crystal  symmetry  theory  remark  result
CeErCl2O2  P1  ML-r2SCAN+U  -  gap to the next-higher conduction band in the same spin channel 0.07 eV
CsZrPS5  P-1  ML-DFT-HSE06  -  predicted Eg^SOC 2.80 eV
Sr2Au3Sc4Al  P-4m2  ML-DFT-r2SCAN  -  smallest eigenvalue of the unscreened plasma frequency tensor 1.52 eV
Ca2Au6Sn  P-3m1  ML-DFT-r2SCAN  probably metallic, and in good metals electrons carry most of the heat  κ_min 0.366 W/mK
Zr3Se4  Fd-3m  ML-DFT-r2SCAN  -  phonon zero-point energy EZP 27.5 meV atom⁻¹
K2LiBi2PO7  C2/m  ML-DFT-r2SCAN  -  V/N 15.6 Å^3/atom
Sr2H3Br  P-3m1  ML-DFT-r2SCAN  -  specific heat at constant volume at 298 K 0.386 kJ/(kg K)
Fe4Co8Al3Ge  P-3m1  ML-DFT-r2SCAN  -  logarithmic derivative of the magnetic moment with respect to volume 0.45